A fitted model's guesses

AsCuGe (Pnma) by ML-r²SCAN -> absorption cross section per particle volume (C_abs/V) for a small sphere immersed in water, 700 to 1350 nm 2.9 μm²/μm³
Ta₂Mn₁₀Fe₇Si₂₁Ge (R-3m) by ML-r²SCAN -> absorption cross section per particle volume (C_abs/V) for a small sphere immersed in water, 700 to 1350 nm 3.6 μm²/μm³
Zr₁₃Sc₂Ti₆Ni₂Pt₉ (P4/mmm) by ML-r²SCAN -> absorption cross section per particle volume (C_abs/V) for a small sphere immersed in water, 700 to 1350 nm 4.3 μm²/μm³
Sc₅Zn₂Sn (I4/mcm) by ML-r²SCAN -> absorption cross section per particle volume (C_abs/V) for a small sphere immersed in water, 700 to 1350 nm 6.3 μm²/μm³
Ti2PdCu3 (Fddd) by ML-r²SCAN -> absorption cross section per particle volume (C_abs/V) for a small sphere immersed in water, 700 to 1350 nm 4.8 μm²/μm³
Mg5NbIn7Ag4Au2 (P4/mmm) by ML-r²SCAN -> absorption cross section per particle volume (C_abs/V) for a small sphere immersed in water, 700 to 1350 nm 2.7 μm²/μm³
Hf₆Fe₁₆Ga₇ (I4/mmm) by ML-r²SCAN -> absorption cross section per particle volume (C_abs/V) for a small sphere immersed in water, 700 to 1350 nm 4.6 μm²/μm³
Mg₅AgGa (P4/mmm) by ML-r²SCAN -> absorption cross section per particle volume (C_abs/V) for a small sphere immersed in water, 700 to 1350 nm 3.1 μm²/μm³
SrPd₂SiP (I4mm) by ML-r²SCAN -> absorption cross section per particle volume (C_abs/V) for a small sphere immersed in water, 700 to 1350 nm 9 μm²/μm³
KSrMnRuO₆ (F-43m) by ML-r²SCAN+rVV10 -> absorption cross section per particle volume (C_abs/V) for a small sphere immersed in water, 700 to 1350 nm 6.1 μm²/μm³
NiPtCuGa (Pmmm) by ML-r²SCAN -> absorption cross section per particle volume (C_abs/V) for a small sphere immersed in water, 700 to 1350 nm 3.6 μm²/μm³
La₄ScS₇ (Cm) by ML-r²SCAN -> absorption cross section per particle volume (C_abs/V) for a small sphere immersed in water, 700 to 1350 nm 6.5 μm²/μm³
In₄IrMo₃ (Pmmm) by ML-r²SCAN -> absorption cross section per particle volume (C_abs/V) for a small sphere immersed in water, 700 to 1350 nm 4.5 μm²/μm³
Sc2PdAl2 (C2/m) by ML-r²SCAN -> absorption cross section per particle volume (C_abs/V) for a small sphere immersed in water, 700 to 1350 nm 5.3 μm²/μm³
Au₅Zn₂Tl (Pbam) by ML-r²SCAN -> absorption cross section per particle volume (C_abs/V) for a small sphere immersed in water, 700 to 1350 nm 2.3 μm²/μm³
Ca2Pt3Al4Ge (P-4m2) by ML-r²SCAN -> absorption cross section per particle volume (C_abs/V) for a small sphere immersed in water, 700 to 1350 nm 4.5 μm²/μm³
Ti₄Nb₇AlIn₃Fe (Pm-3) by ML-r²SCAN -> absorption cross section per particle volume (C_abs/V) for a small sphere immersed in water, 700 to 1350 nm 4.0 μm²/μm³
Ba₂PdPtIn₄ (Amm2) by ML-r²SCAN -> absorption cross section per particle volume (C_abs/V) for a small sphere immersed in water, 700 to 1350 nm 6.8 μm²/μm³
HgCd₃Pb₂ (R-3m) by ML-r²SCAN -> absorption cross section per particle volume (C_abs/V) for a small sphere immersed in water, 700 to 1350 nm 2.4 μm²/μm³
SrCrZn4 (P6/mmm) by ML-r²SCAN -> absorption cross section per particle volume (C_abs/V) for a small sphere immersed in water, 700 to 1350 nm 5.4 μm²/μm³
La₃Pt₈Ga₃ (C2/m) by ML-r²SCAN+rVV10 -> absorption cross section per particle volume (C_abs/V) for a small sphere immersed in water, 700 to 1350 nm 5.2 μm²/μm³
CaPd4Sn6 (I-42m) by ML-r²SCAN -> absorption cross section per particle volume (C_abs/V) for a small sphere immersed in water, 700 to 1350 nm 5.3 μm²/μm³
Ag₃Ga₄ (R-3m) by ML-r²SCAN -> absorption cross section per particle volume (C_abs/V) for a small sphere immersed in water, 700 to 1350 nm 2.0 μm²/μm³
Ca3AgAu2Zn3 (P-62m) by ML-r²SCAN -> absorption cross section per particle volume (C_abs/V) for a small sphere immersed in water, 700 to 1350 nm 4.0 μm²/μm³
ScNi₄P₂ (R-3m) by ML-r²SCAN -> absorption cross section per particle volume (C_abs/V) for a small sphere immersed in water, 700 to 1350 nm 6.6 μm²/μm³
V₅Sn₃B (P6₃/mcm) by ML-r²SCAN -> absorption cross section per particle volume (C_abs/V) for a small sphere immersed in water, 700 to 1350 nm 4.7 μm²/μm³
Hf₄Rh₃ (R-3m) by ML-r²SCAN -> absorption cross section per particle volume (C_abs/V) for a small sphere immersed in water, 700 to 1350 nm 5.4 μm²/μm³
AlRh₅S₈ (F-43m) by ML-r²SCAN -> absorption cross section per particle volume (C_abs/V) for a small sphere immersed in water, 700 to 1350 nm 5.1 μm²/μm³
HfZrTa₂Sn₂ (I4mm) by ML-r²SCAN -> absorption cross section per particle volume (C_abs/V) for a small sphere immersed in water, 700 to 1350 nm 5.1 μm²/μm³
ZrAu2Zn (Fm-3m) by ML-r²SCAN -> absorption cross section per particle volume (C_abs/V) for a small sphere immersed in water, 700 to 1350 nm 6.9 μm²/μm³
Sr₃InSnPd₄ (P2₁) by ML-r²SCAN -> absorption cross section per particle volume (C_abs/V) for a small sphere immersed in water, 700 to 1350 nm 6.7 μm²/μm³
Ba3Sc3MgS8 (R-3m) by ML-r²SCAN -> absorption cross section per particle volume (C_abs/V) for a small sphere immersed in water, 700 to 1350 nm 3.3 μm²/μm³